Estimated by a model fitted to DFT

According to ML-predicted r²SCAN+rVV10, an Im-3m Cr (100)/Fd-3m Si (100) junction (remark: this method failed a lab check: work of separation) has a work of separation of 3.5 J/m². According to ML-predicted r²SCAN+rVV10, a P6/mmm TaB<sub>2</sub> (0001)/Im-3m Na (110) junction has a work of separation of 1.8 J/m². At the ML-predicted r²SCAN+rVV10 level, a Pm-3n Nb<sub>3</sub>Pt (110)/Fd-3m Bi<sub>2</sub>Ru<sub>2</sub>O<sub>7</sub> (110) junction shows a work of separation of 5 J/m². At the ML-predicted r²SCAN+rVV10 level, an I4/mcm Ni<sub>2</sub>B (211)/P6<sub>3</sub>/mmc Ru (10-11) junction shows a work of separation of 5.3 J/m². According to ML-predicted r²SCAN+rVV10, a P6/mmm MgB<sub>2</sub> (10-10)/P-3m1 TiSe<sub>2</sub> (0001) junction has a work of separation of 1.4 J/m². At the ML-predicted r²SCAN+rVV10 level, a F-43m BP (111)B/R-3m YOF (0001) junction shows a work of separation of 0.4 J/m². At the ML-predicted r²SCAN+rVV10 level, Fd-3m MgCu2(100) on Cmcm CaTi2O4(001) shows a work of separation of 1.5 J/m². At the ML-predicted r²SCAN+rVV10 level, an Im-3m W (110)/C2/m Nb<sub>2</sub>Se (001) junction shows a work of separation of 2.5 J/m². At the ML-predicted r²SCAN+rVV10 level, a film of TiN (001) on Y<sub>2</sub>Si<sub>2</sub>O<sub>7</sub> (110) (remark: this method failed a lab check: a work of adhesion's change between two substrates) shows a work of separation of 1 J/m². According to ML-predicted r²SCAN+rVV10, a R-3c IrF<sub>3</sub> (01-12)/P-1 HfZrO<sub>4</sub> (001) [baddeleyite (001)] junction has a work of separation of 2.6 J/m². At the ML-predicted r²SCAN+rVV10 level, P6/mmm SrPd5(10-10) on F-43m GaN(110) (remark: this method failed a lab check: work of separation) shows a work of separation of 2.1 J/m². At the ML-predicted r²SCAN+rVV10 level, a P6/mmm BaAg<sub>5</sub> (0001)/P4<sub>1</sub>32 Nb<sub>3</sub>Al<sub>2</sub>C (100) junction shows a work of separation of 2.4 J/m².